ML estimates for real and hypothetical materials (not simulated directly):

We ran ML-r2SCAN+rVV10 on P4/nmm ThOS(001) on Pm-3m InTl(110) (remark: this method failed a lab check) and found that its ideal work of separation (W_sep) is 0.65 J/m2. We ran ML-r2SCAN+rVV10 on Pnma NiGe(101) on P42/mnm MgF2(110) (remark: this method failed a lab check) and found that its ideal work of separation (W_sep) is 0.48 J/m2. When Pm-3m SrHg(111) on F-43m AlSb(110) is calculated with ML-r2SCAN+rVV10 (remark: this method failed a lab check), the ideal work of separation (W_sep) is 1.18 J/m2. When Al5C3N(0001) with a CoPt(001) overlayer is calculated with ML-r2SCAN+rVV10 (remark: this method failed a lab check), the ideal work of separation (W_sep) is 1.81 J/m2. We ran ML-r2SCAN+rVV10 on orthorhombic CsPbBr3(010) with a Sn(100) overlayer (remark: this method failed a lab check) and found that its ideal work of separation (W_sep) is 0.39 J/m2. We ran ML-r2SCAN+rVV10 on BaSi2O5(100) with an In(101) overlayer (remark: this method failed a lab check) and found that its ideal work of separation (W_sep) is 0.39 J/m2. We ran ML-r2SCAN+rVV10 on WSe2(0001) with a PtAs2(100) overlayer (remark: this method failed a lab check) and found that its ideal work of separation (W_sep) is 0.35 J/m2. We ran ML-r2SCAN+rVV10 on LaMg(100) with a Mo3Ge(100) overlayer (remark: this method failed a lab check) and found that its ideal work of separation (W_sep) is 2.86 J/m2.